Ta2CuP (P21/m) / ML-r2SCAN / cohesive energy including spin-orbit coupling: 6.13 eV per atom
cubic La₂FeSr₆ intermetallic (Fm3̄m) / ML-r2SCAN / Young's modulus: 19.7 GPa